Machine-learning estimates, not calculations

formula & method & remark & result \\
\hline
P6̄m2 LiPd(101̄0)/Pm3̄m SrTl(111) interface & ML-predicted r²SCAN+rVV10 & - & work per unit area to separate the interface into two free surfaces 2.13 J m⁻² \\
Pm3̄m Pd₃Sn(111)/Fm3̄m strontium chloride (111) interface & ML-predicted r²SCAN+rVV10 & this method failed a lab check: work of separation & work per unit area to separate the interface into two free surfaces 0.46 J m⁻² \\
P4/mcc niobium tetratelluride (111)/Im3̄m vanadium(100) interface & ML-predicted r²SCAN+rVV10 & - & work per unit area to separate the interface into two free surfaces 3.13 J m⁻² \\
R3̄ zinc hexafluorostannate (011̄2)/P2/c yttrium tantalate (001) interface & ML-predicted r²SCAN+rVV10 & - & work per unit area to separate the interface into two free surfaces 1.18 J m⁻² \\
P3̄m1 discandium carbide (0001)/Ibam silicon disulfide (100) interface & ML-predicted r²SCAN+rVV10 & this method failed a lab check: work of separation & work per unit area to separate the interface into two free surfaces 1.42 J m⁻² \\
P2₁2₁2₁ arsenic pentoxide (100)/Fd3̄m zinc gallate (100) interface & ML-predicted r²SCAN+rVV10 & - & work per unit area to separate the interface into two free surfaces 1.73 J m⁻² \\
Pnma platinum silicide (011)/I4/mmm NbGa₃(101) interface & ML-predicted r²SCAN+rVV10 & - & work per unit area to separate the interface into two free surfaces 2.49 J m⁻² \\
Pnma dinickel silicide (100)/Fm3̄m thorium(100) interface & ML-predicted r²SCAN+rVV10 & - & work per unit area to separate the interface into two free surfaces 3.93 J m⁻² \\
P6₃22 barium aluminate (0001)/Pmc2₁ ScAlN₂(100) [wurtzite (11-20)] interface & ML-predicted r²SCAN+rVV10 & - & work per unit area to separate the interface into two free surfaces 2.29 J m⁻² \\
Pm3̄m Ti₃InN(100)/P6₃mc KSnAs(101̄0) interface & ML-predicted r²SCAN+rVV10 & this method failed a lab check: work of separation & work per unit area to separate the interface into two free surfaces 1.9 J m⁻² \\
Pm-3m TmTl(100) on Pm-3m VTc(111) & ML-predicted r²SCAN+rVV10 & - & work per unit area to separate the interface into two free surfaces 3.6 J m⁻² \\
I4/mmm Mn2Au(103) on P4/mmm FePd(101) & ML-predicted r²SCAN+rVV10 & - & work per unit area to separate the interface into two free surfaces 3.05 J m⁻² \\
P-3m1 Er2O2Se(0001) on P63/mmc WSe2(0001) & ML-predicted r²SCAN+rVV10 & - & work per unit area to separate the interface into two free surfaces 0.36 J m⁻² \\
Pm3̄m Cu₃Au(100)/Pnma lanthanum rhodate (100) interface & ML-predicted r²SCAN+rVV10 & this method failed a lab check: work of separation & work per unit area to separate the interface into two free surfaces 2.5 J m⁻² \\
Pm3̄m TmAu(100)/P2₁/m titanium trisulfide (001) interface & ML-predicted r²SCAN+rVV10 & this method failed a lab check: work of separation & work per unit area to separate the interface into two free surfaces 2.98 J m⁻² \\
P63/mmc Be(0001) on Fm-3m Co(100) & ML-predicted r²SCAN+rVV10 & - & work per unit area to separate the interface into two free surfaces 4.52 J m⁻² \\
P6₃/mmc beryllium(101̄1)/Pnma barium chloride (001) interface & ML-predicted r²SCAN+rVV10 & this method failed a lab check: work of separation & work per unit area to separate the interface into two free surfaces 0.44 J m⁻² \\
P6/mmm BaAg5(10-10) on P63/mmc Co(10-11) & ML-predicted r²SCAN+rVV10 & - & work per unit area to separate the interface into two free surfaces 2.25 J m⁻² \\
P6/mmm scandium diboride (112̄0)/P3₂21 silica(101̄0) interface & ML-predicted r²SCAN+rVV10 & this method failed a lab check: work of separation & work per unit area to separate the interface into two free surfaces 3.33 J m⁻² \\
P4/mmm MnPt(110) on P63/mmc Hf(10-10) & ML-predicted r²SCAN+rVV10 & - & work per unit area to separate the interface into two free surfaces 4.29 J m⁻² \\
P42/mnm RuO2(110) on Pm-3m HfIr3(100) & ML-predicted r²SCAN+rVV10 & - & work per unit area to separate the interface into two free surfaces 3.62 J m⁻² \\
Pm3̄m ErMg(110)/I4₁/a barium tungstate (101) interface & ML-predicted r²SCAN+rVV10 & this method failed a lab check: work of separation & work per unit area to separate the interface into two free surfaces 1 J m⁻² \\
Pm3̄m neodymium hexaboride (111)/P6₃/mmc technetium(0001) interface & ML-predicted r²SCAN+rVV10 & - & work per unit area to separate the interface into two free surfaces 3.08 J m⁻² \\
Pm3̄m ScPt₃(100)/I4̄ zinc aluminum telluride (100) interface & ML-predicted r²SCAN+rVV10 & this method failed a lab check: work of separation & work per unit area to separate the interface into two free surfaces 2.12 J m⁻² \\
Pa-3 PdAs2(110) on Fm-3m Cs2PtCl6(110) & ML-predicted r²SCAN+rVV10 & this method failed a lab check: work of separation & work per unit area to separate the interface into two free surfaces 0.32 J m⁻² \\
Pbam Ru₅Si₃(010)/Fm3̄m hafnium nitride (100) interface & ML-predicted r²SCAN+rVV10 & - & work per unit area to separate the interface into two free surfaces 3.4 J m⁻² \\
Pnnm platinum digermanide (010)/P6̄2m tantalum nitride (101̄0) interface & ML-predicted r²SCAN+rVV10 & - & work per unit area to separate the interface into two free surfaces 2.67 J m⁻² \\
F4̄3m gallium phosphide (111)A/P3̄m1 CaZn₂P₂(0001) interface & ML-predicted r²SCAN+rVV10 & - & work per unit area to separate the interface into two free surfaces 1.14 J m⁻² \\
hafnium(0001)/sodium oxide (110) (antifluorite structure) interface & ML-predicted r²SCAN+rVV10 & this method failed a lab check: a work of adhesion's change between two substrates & reversible work per unit area to separate the interface into two free surfaces 1.98 J m⁻² \\
P6₃/mcm Sc₅Ge₃(0001)/Pm3̄m ZrRu(111) interface & ML-predicted r²SCAN+rVV10 & - & work per unit area to separate the interface into two free surfaces 4.27 J m⁻² \\
Pnma calcium zirconate (100)/Fm3̄m magnesium selenide (100) interface & ML-predicted r²SCAN+rVV10 & - & work per unit area to separate the interface into two free surfaces 0.81 J m⁻² \\
P4mm lead titanate (100)/Pbcn rhodium(III) sulfide (001) interface & ML-predicted r²SCAN+rVV10 & - & work per unit area to separate the interface into two free surfaces 0.78 J m⁻² \\